These calculated values have been blurred a little, so none is exact.

Method: approximate r2SCAN+rVV10 with HSE06 band edges; property: hole barrier from the lower sheet into the upper; structure: 1L-AlOCl/1L-SnS (remark: this method failed a lab check: barrier for holes); value: 3.7 eV.
[approximate HSE06+SOC] The hole barrier from the first layer into the second for the junction between AlGaSb (87.5% Al) and In0.6875Ga0.3125As0.4375Sb0.5625, pseudomorphic on GaSb(001) is -0.1 eV.
As for a KN3(112) [I4/mcm]/TiO2(112) [I41/amd] junction, the conduction offset (film less substrate) with approximate r2SCAN+rVV10 with HSE06 band edges comes out at 2.6 eV.
The approximate r2SCAN+rVV10 functional places the unrelaxed work of separation for the Cu(100)/1L Sb2Te3 junction at about 1.5 J/m².
Within the approximate r2SCAN approximation, the migration barrier (in all three dimensions) for V_Si-mediated Bi_Si diffusion in Si (Fd-3m, diamond-cubic, charge state -1, unpaired electrons: 2) (remark: If the spin changes on the way, to 0 unpaired electrons, the barrier in r2SCAN could be as low as 1.65 eV; If the spin changes on the way, to 0 unpaired electrons, the barrier in HSE06 could be as low as 1.52 eV) takes the value about 2.4 eV.
